formula, method, remark, predicted Tauc gap energy E_T [eV]
amorphous Si65B35 oxynitride with 26% N, ML-r2SCAN with HSE06's shift, a learned potential made the glass; this method failed a lab check, 5.59